Surrogate-model predictions

formula	theory	interfacial work of separation [J/m²]
P21/c Pd7Se2(100) on P6/mmm TaB2(0001)	ML-predicted r2SCAN+rVV10	4.25